Machine-learning estimates, not calculations

1. orthorhombic Pd₃S (110) covered by cubic ErSb (100): estimated r²SCAN+rVV10 W_sep 2.24 J m-2
2. cubic NaCl (110) covered by hexagonal InGaO₃ (0001): estimated r²SCAN+rVV10 W_sep 0.47 J m-2
3. orthorhombic LaOS (110) covered by monoclinic ZrSe₃ (101): estimated r²SCAN+rVV10 W_sep 0.6 J m-2
4. La (001) coating on thortveitite-structured Y₂Si₂O₇ (110): estimated r²SCAN+rVV10 (remark: this method failed a lab check: a work of adhesion's change between two substrates) W_sep 1.17 J m-2